compound  space group  method  result
rhombohedral Bi2Te2S(0001)/monoclinic As2Te3(001)  -  ML-r2SCAN+rVV10  dipole potential step across the interface -0.03 eV
AgVF4  Cmmm, No. 65  ML-r2SCAN+U  magnetization M 0.045 μB/atom